Estimates for ideal, clean interfaces

- CoAl (110)/anti-CdI2-structured Nb2C (0001): surrogate r²SCAN+rVV10 (remark: this method has passed no lab check, and failed one on pairs that react) interfacial cleavage energy 4.8 J m-2